compound; space group; system; functional; result
Tb3HfMg3Ge6Ir7; Immm, #71; migration of the germanium vacancy, path: the easiest; ML-r2SCAN on a learned potential's paths; migration barrier 2.00 eV
Li2LaGa; P4/nmm; (112) surface; ML-r²SCAN; surface energy 0.81 J/m2
W2TeSe3; P3m1, #156; -; ML-rev-vdW-DF2; estimated band gap 0.72 eV
In2SbSeS; P1, #1; -; ML-r2SCAN+rVV10; mean electron mass 0.237 m_e